Estimated by a model fitted to DFT

According to ML-predicted HSE06, a defect pair of In replacing Zr and W replacing Hf (InZr–WHf) in HZO in Pc (an ordered alloy) has an association energy (positive if bound) for neutral defects of 3.07 eV.
According to surrogate HSE06, Au migration by the interstitial mechanism in Al2O3 in R-3c (corundum, charge +2) has a migration barrier of 1.76 eV.
At the surrogate HSE06 level, O on S's site next to Si on Mo's site in 2H-MoS2 in P63/mmc (remark: shallow levels aren't counted) shows a double acceptor level (-1/-2) above E_v of 0.81 eV.
At the ML-HSE06 level, a defect pair of Be replacing Si and C replacing Si (BeSi–CSi) in zircon-type hafnium silicate shows an association energy (positive if bound) for (Be(Si)-C(Si))′ formed from Be(Si)′ + C(Si)^× of 0.64 eV.
According to surrogate HSE06, a defect pair of a Te substitutional and a Be interstitial (Te(Ge)–Be(i)) in α-germanium has an association energy (positive if bound) for neutral defects of 0.56 eV.
At the ML-HSE06 level, a defect pair of Ba replacing Hf and a Cr interstitial (Ba(Hf)–Cr(i)) in monoclinic hafnium oxide in P21/c (remark: shallow levels aren't counted) shows an acceptor level (0/-1) above E_v of 3.35 eV.
According to ML-estimated r2SCAN, Re migration by the interstitial mechanism in GaAs in F-43m (zinc-blende, charge +3) has a migration barrier of 1.6 eV.
According to ML-predicted HSE06, Ag on Zn's site next to Y on Ga's site in InGaZnO4 in P2/m (an ordered alloy) has an association energy (positive if bound) for (Ag(Zn)-Y(Ga))′ formed from Ag(Zn)′ + Y(Ga)^× of 0.1 eV.